# Output of a DFT surrogate

Crystal  Space group  Functional  Remark  Result
Sb2Se3 (100)/CaS (100)  -  ML-r2SCAN+rVV10  this method failed a lab check  work of separation 0.30 J/m²
Ag2CdPbS4  I-42m, no. 121  ML-DFT (r2SCAN)  -  electronic permittivity 9.5